formula; space group; method; bulk resistivity times mean free path along the axis where the product is largest [×10⁻¹⁶ Ω m²]
Bi-Ag-In compound BiAg4In3; P4/mmm, #123; ML-DFT (r2SCAN); 15